Estimated by a model fitted to DFT

ML-HSE06 predicts that O on Hf's site next to interstitial Co in monoclinic HfO2 in P21/c has an E$_{bind}$ (positive = bound) for O$_{\mathrm{Hf}}$[-] + Co$_{\mathrm{i}}$[+] ⇌ (O$_{\mathrm{Hf}}$–Co$_{\mathrm{i}}$)[0] of 2.42 eV.
ML-estimated HSE06 predicts that Ag$_{\mathrm{Zn}}$-As$_{\mathrm{Zn}}$ in wurtzite zinc oxide (remark: shallow levels aren't counted) has a (2+/+) CTL above the VBM of 1.66 eV.
ML-HSE06 gives As$_{\mathrm{N}}$-Ca$_{\mathrm{Al}}$ in wurtzite aluminum nitride an E$_{bind}$ (positive = bound) for neutral pair from neutral constituents of 1.04 eV.
ML-HSE06 predicts that Cl on O's site next to Sc on Y's site in cubic Y2O3 in Ia-3 (remark: shallow levels aren't counted) has a (0/-) CTL below the CBM of 0.35 eV.
ML-predicted HSE06 predicts that C$_{\mathrm{O}}$-Cd$_{\mathrm{Sn}}$ in rutile tin dioxide in P4$_2$/mnm, No. 136 has an E$_{bind}$ (positive = bound) for C$_{\mathrm{O}}$[2+] + Cd$_{\mathrm{Sn}}$[2-] ⇌ (C$_{\mathrm{O}}$–Cd$_{\mathrm{Sn}}$)[0] of 2.6 eV.
ML-estimated r²SCAN predicts that diffusion of the Sc$_{\mathrm{Ti}}$-V$_{\mathrm{Ti}}$ complex in TiC (titanium carbide) in Fm-3m, No. 225 (rock-salt) has a migration barrier of 5.25 eV.
ML-HSE06 predicts that Si$_{\mathrm{Ti}}$-Cl$_{\mathrm{i}}$ in rutile titanium dioxide has an E$_{bind}$ (positive = bound) for Si$_{\mathrm{Ti}}$[0] + Cl$_{\mathrm{i}}$[+] ⇌ (Si$_{\mathrm{Ti}}$–Cl$_{\mathrm{i}}$)[+] of 0.31 eV.
ML-estimated r²SCAN predicts that N migration by the interstitial mechanism in LiTaO3 in R3c (rhombohedral, charge -1) has a migration barrier of 0.94 eV.
ML-predicted HSE06 gives Se$_{\mathrm{O}}$-Cr$_{\mathrm{i}}$ in quartz (silica) in P3$_2$21, No. 154 an E$_{bind}$ (positive = bound) for Se$_{\mathrm{O}}$[0] + Cr$_{\mathrm{i}}$[+] ⇌ (Se$_{\mathrm{O}}$–Cr$_{\mathrm{i}}$)[+] of 0.36 eV.
ML-predicted HSE06 gives diffusion of interstitial tantalum in La$_2$O$_3$ (lanthanum oxide) in P-3m1, No. 164 (hexagonal, charge state +4) a migration barrier of 1.76 eV.
ML-HSE06 predicts that La$_{\mathrm{W}}$-O$_{\mathrm{i}}$ in 2H-tungsten diselenide has an E$_{bind}$ (positive = bound) for La$_{\mathrm{W}}$[-] + O$_{\mathrm{i}}$[0] ⇌ (La$_{\mathrm{W}}$–O$_{\mathrm{i}}$)[-] of 0.59 eV.
ML-estimated HSE06 gives W$_{\mathrm{Be}}$-H$_{\mathrm{i}}$ in α-beryllium oxide (remark: shallow levels aren't counted) a (-/2-) CTL above the VBM of 8.55 eV.
ML-estimated HSE06 gives diffusion of the S$_{\mathrm{C}}$-V$_{\mathrm{C}}$ complex in SiC (silicon carbide) in F-43m, No. 216 (3C, charge state +2) a migration barrier of 5.35 eV.
ML-estimated HSE06 gives Ag$_{\mathrm{Si}}$-Cl$_{\mathrm{i}}$ in diamond cubic silicon in Fd-3m, No. 227 an E$_{bind}$ (positive = bound) for Ag$_{\mathrm{Si}}$[0] + Cl$_{\mathrm{i}}$[+] ⇌ (Ag$_{\mathrm{Si}}$–Cl$_{\mathrm{i}}$)[+] of 0.87 eV.
ML-HSE06 gives V$_{\mathrm{Al}}$-Na$_{\mathrm{i}}$ in theta-alumina (remark: shallow levels aren't counted) a (0/-) CTL above the VBM of 1.16 eV.
estimated r²SCAN predicts that diffusion of interstitial hydrogen in Ga$_2$O$_3$ (gallium oxide) in C2/m, No. 12 (β-phase, charge state -1) has a migration barrier of 0.69 eV.